| compound | space group | method | result |
|---|---|---|---|
| cubic ScNi4Zn | F-43m | ML-r²SCAN | ε″ (interband, 1.25 eV) 45.1 |
| monoclinic Au2Ga2Se3S | P21/m | ML-r²SCAN | energy separation to the next conduction band 0.45 eV |